# Approximate values from a learned model for materials that may not exist (not calculations)

We ran ML-r²SCAN on rhodium in copper at 650 K and found that its Gibbs free energy of grain boundary segregation is -0.1 eV.
We ran ML-r2SCAN+rVV10 with HSE06 band edges on an oxygen dopant on a phosphorus site in rubidium potassium mercury phosphide (Rb2K2HgP2) (space group R-3m, rhombohedral) (remark: further charges may be stable) and found that its transition level ε(0/+1) measured from the VBM is 1.1 eV.
When lithium titanium oxide (Li6Ti2O7) (space group P-1, triclinic) is calculated with ML-r2SCAN and PBEsol+U, the static k value is 24.
We ran ML-r²SCAN on the (001) surface plane of lithium hafnium rhodium telluride (LiHfRh4Te2) (space group P1, triclinic) and found that its surface formation energy is 0.8 J m⁻².
We ran ML-r2SCAN+rVV10 with HSE06 band edges on monolayer antimonene on Pd(110) (remark: this method failed a lab check) and found that its Schottky barrier height for electrons is 1.0 eV.
When bismuth tin niobium oxide (BiSnNbO6) (space group P1, triclinic) is calculated with ML-r2SCAN+rVV10, the B0 is 121 GPa.
When BaYCl5 (space group C2/c) (at 300 K) is calculated with ML-r2SCAN+rVV10, the kL (no isotope scattering) is 1.0 W/m-K.
When Mg2Er in contact with GaP(110) is calculated with ML-r²SCAN, the interface energy is -1.0 J m⁻².
When Ta3Au on an amorphous ZrO2 substrate is calculated with ML-r²SCAN (remark: a learned potential made the glass), the rigid work of separation is 2.9 J m⁻².
We ran ML-r2SCAN+rVV10 with HSE06 band edges on post-perovskite CaPtO3(110) deposited on SiO2(110) [I-42d] and found that its band offset VBM(CaPtO3) − VBM(SiO2) is 2.5 eV.
When Ag2SbO8P2 (space group P2_1/c, monoclinic) is calculated with ML-r2SCAN+U (remark: without LO-TO splitting), the top zone-centre optical mode is 1158 cm⁻¹.
When ordered Ba0.25Ca0.75HfO3 (space group P4/mmm, tetragonal) is calculated with ML-r2SCANh (remark: without LO-TO splitting), the top zone-centre optical mode is 838 cm⁻¹.
When anti-ThCr2Si2-type Gd2BiO2(101) deposited on TiO2(101) [I4_1/amd] is calculated with ML-r2SCAN+rVV10 with HSE06 band edges (remark: this method failed a lab check; 4f levels left out), the Schottky barrier height for electrons is 0.1 eV.
When Y3VTeMoO14 (space group P1) is calculated with ML-HSE, the high-frequency relative permittivity is 3.6.
We ran ML-r²SCAN on Pt7OsRu8VCr15 (space group R3m, rhombohedral) and found that its estimated Eg is 0.0 eV.
We ran ML-r2SCAN+rVV10 with HSE06 band edges on cubic SrCl2(110) deposited on tetragonal ZnSnAs2(110) and found that its band offset VBM(SrCl2) − VBM(ZnSnAs2) is -3.4 eV.
When Ba4P2O (space group Pmmn, orthorhombic) is calculated with ML-r²SCAN (remark: without LO-TO splitting), the top zone-centre optical mode is 342 cm⁻¹.
We ran ML-r²SCAN on Cs3NdB2O6 (space group P-3m1, trigonal) and found that its mh* is 2.6 m_0.
When an aluminum dopant on a magnesium site in MgSiAs2 (space group I-42d, tetragonal) (optimal growth conditions for forming the defect) is calculated with ML-r2SCAN with HSE06 band edges (remark: further charges may be stable), the formation energy (EF = Eg/2) is 0.4 eV.
When amorphous Be73Si21Ti6 oxide is calculated with ML-r²SCAN (remark: a learned potential made the glass), the estimated band gap (tail states included) is 3.2 eV.
When O vacancy in Ba3V4As8O33 (space group P6322) (in the growth that favours it most) is calculated with ML-r2SCAN with HSE06 band edges (remark: further charges may be stable), the formation energy (EF = Eg/2) is 0.3 eV.
When non-crystalline hafnium tantalum silicon oxide (Ta/(Hf+Ta+Si) = 0.23, Si/(Hf+Ta+Si) = 0.12) is calculated with ML-r2SCAN+rVV10 (remark: a learned potential made the glass), the ΔEf is -3.5 eV/atom.
When strontium zinc platinum oxide (Sr3ZnPtO6) (space group R-3c, rhombohedral) is calculated with ML-r²SCAN (remark: without LO-TO splitting), the top zone-centre optical mode is 635 cm⁻¹.
We ran ML-r²SCAN on FeMo on an amorphous Al2O3 substrate (remark: a learned potential made the glass) and found that its rigid work of separation is 2.3 J m⁻².